Estimated by a model fitted to DFT

C15 ScNi2 (111)/tetragonal FePd (101) stack by ML-estimated r2SCAN+rVV10 → work of separation 3.83 J/m²
orthorhombic ZrGe2 (010)/rhombohedral KLuS2 (10-11) stack by ML-estimated r2SCAN+rVV10 (remark: this method failed a lab check: work of separation) → work of separation 0.55 J/m²
fcc Pb (110)/chalcopyrite CuBS2 (101) stack by ML-estimated r2SCAN+rVV10 (remark: this method failed a lab check: work of separation) → work of separation 0.85 J/m²
cubic LaMg (110)/orthorhombic KAuO2 (010) stack by ML-estimated r2SCAN+rVV10 (remark: this method failed a lab check: work of separation) → work of separation 1.59 J/m²
hexagonal Nb3S4 (10-10)/hexagonal LaZn5 (10-10) stack by ML-estimated r2SCAN+rVV10 → work of separation 1.63 J/m²
baddeleyite-structured ZrO2 (001) covered by Ag (001) by ML-estimated r2SCAN+rVV10 (remark: this method failed a lab check: a work of adhesion's change between two substrates) → work of separation 0.8 J/m²
Fm-3m Au(111) on P63/mmc Hf(0001) by ML-estimated r2SCAN+rVV10 → work of separation 3.92 J/m²
CoAl(110) on CaO(001) (rock salt structure) by ML-estimated r2SCAN+rVV10 (remark: this method failed a lab check: a work of adhesion's change between two substrates) → work of separation 0.89 J/m²